Neural-network predictions for materials that may not exist (not simulated directly).

compound  symmetry  theory  formation energy from the elements [eV atom⁻¹]
GaSe$_4$Br  P3m1  ML-r²SCAN+D4  -0.33